Estimated by a model fitted to DFT

Compound & Functional & Remark & Work of separation [J/m²] \\
\hline
P63/mmc Ti2GaN(0001) on P-3m1 Hf2N2S(0001) & surrogate r²SCAN+rVV10 & this method failed a lab check: work of separation & 3.48 \\
PtTe$_2$(0001) (P$\bar{3}$m1) grown on ZrSi$_2$(010) (Cmcm) & surrogate r²SCAN+rVV10 & - & 1.79 \\